A fitted model's guesses for known or invented materials:

1. P-3m1 Cs2PtC2(10-10) on I41/amd TbVO4(110): ML-r²SCAN+rVV10 with HSE06 band edges (remark: 4f levels left out) band offset VBM(Cs2PtC2) − VBM(TbVO4) 4.30 eV
2. Ba2HfS4(001) (I4/mmm)/LaOF(001) (P4/nmm) stack: ML-r²SCAN+rVV10 with HSE06 band edges band offset VBM(Ba2HfS4) − VBM(LaOF) 1.30 eV
3. Lu2O3(110) (Ia-3)/GeS(001) (Pnma) stack: ML-r²SCAN+rVV10 with HSE06 band edges band offset VBM(Lu2O3) − VBM(GeS) -2.68 eV
4. ZnS(110) (F-43m)/C(111) (Fd-3m) stack: ML-r²SCAN+rVV10 with HSE06 band edges band offset VBM(ZnS) − VBM(C) -0.61 eV
5. Pnnm RuSb2(101) on P-3m1 ZrS2(0001): ML-r²SCAN+rVV10 with HSE06 band edges band offset VBM(RuSb2) − VBM(ZrS2) 1.12 eV
6. V2O5(001) (P21/m)/SrGd2O4(001) (Pnma) stack: ML-r²SCAN+rVV10 with HSE06 band edges (remark: 4f levels left out) band offset VBM(V2O5) − VBM(SrGd2O4) -1.69 eV
7. TiNiSn(110) (F-43m)/BaSnO3(100) (Pm-3m) stack, lattice match 3: ML-r²SCAN+rVV10 with HSE06 band edges band offset VBM(TiNiSn) − VBM(BaSnO3) 2.76 eV
8. K2PtS2(001) (Immm)/Si(110) (Fd-3m) stack: ML-r²SCAN+rVV10 with HSE06 band edges band offset VBM(K2PtS2) − VBM(Si) -0.05 eV